Machine-learning estimates, not calculations

estimated r2SCAN+rVV10 run on C2/c ZnSiO3(100) on P63mc BeO(0001)B finished: separation work = 2.09 J/m^2
estimated r2SCAN+rVV10 run on R-3m RbTmO2(0001) on Immm Li2PdO2(011) finished: separation work = 0.37 J/m^2
estimated r2SCAN+rVV10 run on rhombohedral ZnGeO₃(0001)/trigonal Ag₂BaS₂(0001) stack finished: separation work = 0.84 J/m^2
estimated r2SCAN+rVV10 run on tetragonal MoB(001)/tetragonal Ta₄N₅(001) stack finished: separation work = 3.78 J/m^2
estimated r2SCAN+rVV10 run on orthorhombic Ta₃N₅(001)/triclinic HfZrO₄(110) [baddeleyite (110)] stack finished: separation work = 2.51 J/m^2
estimated r2SCAN+rVV10 run on tetragonal SrO₂(001)/tetragonal Zr₃GeO₈(001) stack finished: separation work = 1.04 J/m^2
estimated r2SCAN+rVV10 run on cubic LuRh₂(111)/rhombohedral B₆O(0001) stack (remark: this method failed a lab check: work of separation) finished: separation work = 4.53 J/m^2
estimated r2SCAN+rVV10 run on orthorhombic CdP₂(010)/triclinic HfZrO₄(001) [baddeleyite (001)] stack finished: separation work = 0.59 J/m^2
estimated r2SCAN+rVV10 run on cubic TaIr₃(110)/cubic Fe₄N(110) stack finished: separation work = 6.32 J/m^2
estimated r2SCAN+rVV10 run on cubic ZrMo₂(100)/tetragonal SrMoO₄(001) stack (remark: this method failed a lab check: work of separation) finished: separation work = 2.47 J/m^2
estimated r2SCAN+rVV10 run on Cmc21 Bi2GeO5(100) on P63mc GaN(11-20) finished: separation work = 2.66 J/m^2
estimated r2SCAN+rVV10 run on hexagonal ZrB₂(101̄1)/cubic Sr₃SnO(110) stack finished: separation work = 1.1 J/m^2
estimated r2SCAN+rVV10 run on Pm-3n Mo3Si(100) on Pm-3m YbHg(100) finished: separation work = 2.7 J/m^2
estimated r2SCAN+rVV10 run on P-3m1 ZrTe2(0001) on P4/nmm Ta2Se(001) finished: separation work = 0.42 J/m^2
estimated r2SCAN+rVV10 run on cubic Fe₃Al(100)/cubic TiW(100) [bcc (100)] stack finished: separation work = 4.59 J/m^2
estimated r2SCAN+rVV10 run on tetragonal Mo₂N(001)/trigonal SiTe₂(011̄1) stack finished: separation work = 2.06 J/m^2
estimated r2SCAN+rVV10 run on Pt₃Sn(111) coating on SiO₂(001) (α-cristobalite structure) (remark: this method failed a lab check: a work of adhesion's change between two substrates) finished: ideal work of separation (W_sep) = 1.58 J/m^2
estimated r2SCAN+rVV10 run on hexagonal BeO(101̄0)/tetragonal Ba₃TiS₅(001) stack finished: separation work = 0.56 J/m^2
estimated r2SCAN+rVV10 run on trigonal TiSe₂(0001)/orthorhombic TcP₃(100) stack (remark: this method failed a lab check: work of separation) finished: separation work = 0.44 J/m^2
estimated r2SCAN+rVV10 run on tetragonal Mo₂B(101)/tetragonal LaOF(101) stack (remark: this method failed a lab check: work of separation) finished: separation work = 1.48 J/m^2
estimated r2SCAN+rVV10 run on tetragonal V₃S(110)/tetragonal ZnF₂(110) stack (remark: this method failed a lab check: work of separation) finished: separation work = 1.34 J/m^2
estimated r2SCAN+rVV10 run on Pnnm OsSb2(110) on P42/mnm NiF2(110) finished: separation work = 0.63 J/m^2
estimated r2SCAN+rVV10 run on P63/mmc Ti(10-11) on P4/mbm Ta3B2(111) finished: separation work = 5.38 J/m^2
estimated r2SCAN+rVV10 run on cubic V₃Sb(100)/cubic Mo₃Si(111) stack finished: separation work = 4.47 J/m^2
estimated r2SCAN+rVV10 run on orthorhombic GeSe(100)/cubic HgF₂(111) stack finished: separation work = 0.6 J/m^2
estimated r2SCAN+rVV10 run on rhombohedral Th₃N₄(0001)/tetragonal Sr₂ZnN₂(001) stack finished: separation work = 0.79 J/m^2
estimated r2SCAN+rVV10 run on rhombohedral Pt₃Te₄(0001)/trigonal SrMg₂As₂(0001) stack (remark: this method failed a lab check: work of separation) finished: separation work = 0.52 J/m^2
estimated r2SCAN+rVV10 run on orthorhombic FeAs₂(010)/cubic KMgH₃(110) stack finished: separation work = 1.01 J/m^2
estimated r2SCAN+rVV10 run on W(100) [Im3̄m]/orthorhombic Nb₂C(100) stack finished: separation work = 5.86 J/m^2
estimated r2SCAN+rVV10 run on I41/amd WB(001) on P-3m1 Ta2C(0001) finished: separation work = 5.94 J/m^2
estimated r2SCAN+rVV10 run on Au(001) on ReO3(110) (rhenium trioxide structure) (remark: this method has passed no lab check, and failed one on pairs that react) finished: ideal work of separation (W_sep) = 0.5 J/m^2
estimated r2SCAN+rVV10 run on orthorhombic CaPtO₃(110)/orthorhombic ZrO₂(100) stack finished: separation work = 2.15 J/m^2